Please note that all values here are machine-learned estimates of the indicated method's results, not actual calculations or measurements. Some random noise has been added.

In ML-estimated HSE06, the defect-defect binding energy associated with the first-neighbour pair formed by the Hf_i defect and the H-on-N substitution in bulk hexagonal BN (remark: all defects neutral) is 4.33 eV.
For the nearest-neighbour configuration of Na substituting for W and one Sc atom in an interstitial position in WSe2 (P63/mmc) (remark: all defects neutral), the binding energy at the ML-estimated HSE06 level of theory is 3.8 eV.
As for an interstitial Nb atom adjacent to Ge at a site normally held by Ca in fluorite CaF2, the complex binding energy (sum of the two neutral formation energies minus that of the neutral pair) with ML-estimated HSE06 comes out at 2.14 eV.
In the case of the first-neighbour pair formed by the Sn_Zr substitutional defect and substitutional In on the Zr site in monoclinic ZrO2, the binding energy (neutral pair relative to its separate neutral parts, positive if bound) from ML-estimated HSE06 is 0.93 eV.
Q: What is the ML-estimated HSE06 binding energy for the nearest-neighbour configuration of the As_F substitutional defect and Si at a site normally held by F in fluorite CaF2 (remark: all defects neutral)? A: 2.35 eV.
We report the ML-estimated HSE06 complex binding energy (sum of the two neutral formation energies minus that of the neutral pair) for the first-neighbour pair formed by Ti substituting for Al and As occupying one O site in θ-Al2O3 as about 4.0 eV.
